Machine-learning estimates, not calculations

Zn(0001) on NbO(110) (niobium monoxide structure)
functional: ML-predicted r2SCAN+rVV10
remark: this method has passed no lab check, and failed one on pairs that react
work of separation: 2.25 J/m²

trigonal lanthanum oxyselenide (0001) deposited on B1 magnesium oxide (100)
functional: ML-predicted r2SCAN+rVV10
work of separation: 0.64 J/m²